However they are worded, all statements below give machine-learned estimates of the named method's results, not calculations or measurements. Some random noise has been added.

For an overlayer of Sb(0001) on monazite-structured LaPO4(010) with an amount of H equivalent to 1.88 ML at the buried interface (remark: not checked against measurements), the relaxed work of separation (impurity left on the energetically preferred surface) expected from ML-estimated r²SCAN is about 0.1 J m-2.
We consider H on O's site next to interstitial Co in alpha-SnO (P4/nmm), for which the ML-estimated HSE binding energy of the complex for neutral pair from neutral constituents (energy cost of separating the pair) is 1.15 eV.
As for a complex of interstitial vanadium and interstitial tungsten in indium phosphide, the binding energy of the complex (isolated defects minus complex) for neutral defects with ML-estimated HSE comes out at 2.0 eV.
For a pair of adjacent defects in ML MoTe2 comprising one H atom in place of a host Mo atom and a single Si atom replacing Mo, the ML-estimated HSE pair binding energy (energy of the isolated neutral defects minus that of the neutral pair) is about 1.32 eV.
The table lists the ML-estimated HSE E_bind (neutral defects, positive = bound) for Ti at the Ga position complexed with Ti at an interstitial site in zinc-blende gallium antimonide (F-43m, No. 216) as 1.2 eV.
Using ML-estimated HSE, we find that the binding energy (positive if they attract) (between neutral defects) for Ti_{i}–Ru_{i} in diamond cubic Si is about 0.2 eV.
ML-estimated HSE puts the pairing energy (positive = bound) for neutral defects for a substitutional yttrium dopant adjacent to a substitutional scandium dopant in Si at 2.57 eV.
The predicted work of separation after relaxation for the CuAu(101)/anti-CdI2-structured Nb2C(01-11) interface with 7.5 atoms of C per square nanometre (remark: not checked against measurements), using ML-estimated r²SCAN, is 2.1 J m-2.
Density functional theory with ML-estimated r²SCAN+rVV10 puts the relaxed work of separation for Ru(0001) bonded to baryte-structured BaSO4(100) with 2/3 ML of Si in between (remark: this method failed a lab check: a work of adhesion's change between two substrates) at 0.9 J m-2.
The ML-estimated HSE prediction for the defect binding energy (pair and separate parts all uncharged, positive means bound) of C on the Mo sublattice directly beside a vacancy left by a missing Se atom in ML MoSe2 is about 2.2 eV.
According to ML-estimated HSE, the attachment energy (one extra neutral interstitial joining a neutral cluster, positive if bound) for one N atom in an interstitial position added to a vacancy decorated with three P on adjacent substitutional sites in germanium (Ge) equals 2.1 eV.
Entry for the $\mathrm{S_{Ge}}$–$\mathrm{Co_{i}}$ complex in Ge: ML-estimated HSE binding energy of the complex (neutral pair from neutral constituents, positive means attraction) = 1.6 eV.
For AgMg(110) on CuAl2-structured W2B(101) with 8.2 atoms of Cl per square nanometre trapped beneath the film (remark: not checked against measurements), the film-substrate work of separation (including relaxation, with the impurity remaining on the surface where it is more stable) expected from ML-estimated r²SCAN is 0.48 J m-2.
[ML-estimated HSE] The binding energy (positive if they attract) (between neutral defects) for Cr<sub>Si</sub>–Co<sub>i</sub> in diamond cubic elemental silicon is 1.6 eV.
